Approximate values: calculated results with some random noise added.

In this work, the conduction offset (film less substrate) for hexagonal boron nitride (0001) on tetragonal Ba3In2O6 (001) at the approximate r2SCAN+rVV10 with HSE06 band edges level is 1.30 eV.
[approximate r2SCAN+rVV10 with HSE06 band edges] The conduction offset (film less substrate) for tetragonal tellurium dioxide (101) on trigonal selenium (10-10) is 0.85 eV.
The predicted conduction offset (film less substrate) for trigonal CaO2H2 (0001) on cubic YNiBi (110), using approximate r2SCAN+rVV10 with HSE06 band edges, is about 1.1 eV.
Entry for rhombohedral Ba3As2O8 (01-12) on cubic gallium arsenide (110): approximate r2SCAN+rVV10 with HSE06 band edges conduction offset (film less substrate) = about 1.40 eV.
Our approximate r2SCAN+rVV10 with HSE06 band edges estimate of the conduction offset (film less substrate) for orthorhombic barium titanate (100) on cubic HfPdSn (100) is about -0.7 eV.
The approximate r2SCAN+rVV10 with HSE06 band edges conduction offset (film less substrate) for P2/c InNbO4(010) on R-3c AlF3(01-12) is about -3.5 eV.
Our approximate r2SCAN+rVV10 with HSE06 band edges estimate of the conduction offset (film less substrate) for monoclinic tantalum pentoxide (100) on chalcopyrite CaGeN2 (100) is -0.83 eV.
When Fm-3m PbTe(100) on R-3m Ba2PCl(10-14) is treated with approximate r2SCAN+rVV10 with HSE06 band edges, the conduction offset (film less substrate) is -0.45 eV.
Within the approximate r2SCAN+rVV10 with HSE06 band edges approximation, the conduction offset (film less substrate) for tetragonal zirconia (100) on orthorhombic AlGaN2 (100) [wurtzite (11-20)] takes the value about -0.3 eV.
The value we adopt for the approximate r2SCAN+rVV10 with HSE06 band edges conduction offset (film less substrate) of monoclinic scandium tantalate (110) on orthorhombic calcium metaborate (101) is about -0.7 eV.
Going by approximate r2SCAN+rVV10 with HSE06 band edges, the conduction offset (film less substrate) for orthorhombic strontium pyrotantalate (010) on hexagonal thallium indium disulfide (10-12) should be 1.82 eV.
Here the conduction offset (film less substrate) for R-3m AgInO2(01-12) on Fm-3m NaI(100) is given by approximate r2SCAN+rVV10 with HSE06 band edges as -3.63 eV.
In the approximate r2SCAN+rVV10 with HSE06 band edges description of orthorhombic barium zinc oxysulfide (010) on orthorhombic zinc monoantimonide (001), the conduction offset (film less substrate) is about 0.3 eV.
If approximate r2SCAN+rVV10 with HSE06 band edges is used for rhombohedral Ba2NF (0001) on tetragonal digallium pentatelluride (100), the resulting conduction offset (film less substrate) is 1.1 eV.
At the approximate r2SCAN+rVV10 with HSE06 band edges level, the conduction offset (film less substrate) for tetragonal CuBSe2 (101) on orthorhombic phosphorus (010) is 1.77 eV.
